Sc6Se2S in C2/m by ML-PBEsol+SOC => resistivity at 300 K 73 μΩ cm
Rh3B4 in P-3m1, (10-10) face by ML-DFT (r2SCAN) => work function 4.97 eV
Li2BaU2O7 in I4/mmm by ML-r2SCAN+U => estimated band gap 2.44 eV
Au3Cr/amorphous HfO2, with 7 interfacial O atoms per nm² by ML-DFT (r2SCAN) (remark: a learned potential made the glass; this method failed a lab check) => effective work function 5.59 eV
non-crystalline Si0.73P0.14Al0.13O2 by ML-r2SCAN+rVV10 (remark: a learned potential made the glass) => Young's modulus 66 GPa
Al host with Zn solute at T = 750 K by ML-DFT (r2SCAN) => free energy of segregation to grain boundaries -0.16 eV
TaRu2Pt in I-4m2 by ML-DFT (r2SCAN) => plasma frequency 5.32 eV
Y2Pt3Si in P63/mmc by ML-DFT (r2SCAN) => plasma frequency 3.31 eV
CuHfO3 in Pmma, neutral Cu vacancy (V_Cu), in the copper-rich limit by ML-r2SCAN+rVV10 => formation energy 2.54 eV
Cu3Cr2(SO3)6 in P21/c by ML-DFT (r2SCAN) => hole mass 13.0 m_e
Mg8ZnGa2 in C2/m by ML-DFT (r2SCAN) => plasma frequency 5.47 eV
fcc Co(110)/In(101) by ML-r2SCAN+rVV10 (remark: this method failed a lab check) => work of separation 2.77 J/m²
SrV8O14 in Pbam, neutral O vacancy (Vac_O), in the oxygen-rich limit by ML-DFT (r2SCAN) => formation energy 4.79 eV
CaAgBiTe3 in P21/m by ML-r2SCAN+rVV10 => mean electron effective mass 0.31 electron masses
Hf4SiB7 in P-6m2, (10-10) surface by ML-DFT (r2SCAN) => work function 3.90 eV
amorphous SiO2/HfO2 stack with an oxide layer whose cations are 75% zirconium and 25% dysprosium by ML-DFT (r2SCAN) (remark: a learned potential made the glass; this method failed a lab check; the HfO2 is largely crystalline) => threshold shift -0.156 V
Zn4MoN4 in P-421m by ML-DFT (r2SCAN) => shear modulus 64 GPa
LiTl(110)/La3TaO7(110) contact by ML-r2SCAN+rVV10 with HSE06 band edges (remark: this method failed a lab check) => electron barrier 1.29 eV
Ta5B6/H-terminated diamond(111) contact by ML-r2SCAN with HSE06 band edges (remark: this method failed a lab check) => electron barrier 4.80 eV
In(110)/GaSb(110) contact by ML-r2SCAN+rVV10 with HSE06 band edges (remark: this method failed a lab check) => electron barrier 0.60 eV
Y15Sb6Te5P4 in I4/mmm by ML-hybrid DFT (HSE06) => estimated band gap 0.00 eV
In2AlAs3 in I-4m2, (116) surface by an ML model of the study of adsorption in HSE06+D4 (starting from r2SCAN+rVV10's structures) => adsorption energy of O by HSE06+D4 0.30 eV
La2Cu2V3 in C2/m, (001) surface by ML-DFT (r2SCAN) => surface energy 0.90 J/m²
Ce3In3GaSi6Ni2 in P-4, (1 0 0) face by ML-DFT (r2SCAN) => surface energy 0.99 J/m²